# Output of a DFT surrogate (not first-principles results)

With ML-HSE06+SOC, we obtain for a CdSe/Cd<sub>0.9375</sub>Zn<sub>0.0625</sub>Se heterostructure on GaSb(001) (remark: this method failed a lab check) an electron barrier from the first layer into the second of 0.03 eV.
With ML-DFT (r2SCAN), we obtain for the (0001) surface of Mg<sub>14</sub>CrSb in P-6m2 a work function of 3.75 eV.
Calculations on the (112) surface of ordered Hg<sub>0.5</sub>Zn<sub>0.5</sub>Se in P-4m2 with ML-r2SCAN+rVV10 yield an ionization potential of 5.72 eV.
With ML-r2SCAN+rVV10, we obtain for the (1-11) surface of HfTi<sub>2</sub>Nb<sub>3</sub>O<sub>12</sub> in P-1 a surface energy of 1.24 J/m2.
With ML-DFT (r2SCAN), we obtain for the (11-4) surface of Th3AuAl3 in C2/m a work function of 3.52 eV.
With ML-HSE06+SOC, we obtain for an In<sub>0.3125</sub>Ga<sub>0.6875</sub>As<sub>0.9375</sub>P<sub>0.0625</sub>/AlP<sub>0.1875</sub>As<sub>0.8125</sub> heterostructure on InP(001) (remark: this method failed a lab check) a hole barrier from the first layer into the second of 0.48 eV.
With ML-r2SCAN with HSE06 band edges, we obtain for Co in contact with diamond(110) (remark: this method failed a lab check) an electron barrier of 4.28 eV.
With ML-r2SCAN+rVV10, we obtain for Fddd RuGa2(001) on C2/c VS4(11-1) (remark: this method failed a lab check) a work of separation of 1.30 J/m².
With ML-hybrid DFT (HSE06), we obtain for Rh vacancy in Na2MnRh2S6 in C2/m (remark: further charges may be stable) a transition level above valence band (0/-1) of 0.91 eV.
Calculations on a largely disordered PtW gate electrode on amorphous ZrO<sub>2</sub>, interfacial oxygen 4.5 nm⁻² with ML-DFT (r2SCAN) (remark: a learned potential made the glass; this method failed a lab check) yield an effective work function of 4.75 eV.
With ML-r2SCAN+rVV10 with HSE06 band edges, we obtain for monolayer ZrNCl on RhTe2 (remark: this method failed a lab check) an electron barrier of 0.50 eV.
Calculations on fcc Pd(100)/orthorhombic Sr<sub>2</sub>Nb<sub>2</sub>O<sub>7</sub>(010) with ML-r2SCAN+rVV10 with HSE06 band edges (remark: this method failed a lab check) yield an electron barrier of 0.34 eV.
With ML-DFT (r2SCAN), we obtain for Sr<sub>2</sub>FePt<sub>4</sub>Ga<sub>3</sub> in P-4m2 a plasma frequency of 2.91 eV.
Calculations on Cs diffusion via vacancies in CsSnBi in P-4m2 (ion charge: 2, path: the easiest) with ML-HSE06 on a learned potential's paths yield a migration barrier of 0.35 eV.
Calculations on Se solute in Al at 650 K with ML-DFT (r2SCAN) yield a free energy of segregation to grain boundaries of -0.89 eV.
With ML-HSE06+SOC, we obtain for a ZnTe<sub>0.25</sub>Se<sub>0.75</sub>/Ga<sub>0.3125</sub>In<sub>0.6875</sub>P heterostructure on InP(001) (remark: this method failed a lab check) an electron barrier from the first layer into the second of -0.30 eV.